* β-Ga2O3(001) covered by HfOs: ML-r2SCAN with HSE06 band edges (remark: this method failed a lab check) Schottky barrier height for electrons -0.1 eV
* amorphous In23Sb13Se64: ML-r2SCAN+rVV10 (remark: a learned potential made the glass) energy of formation ΔE_f -0.4 eV per atom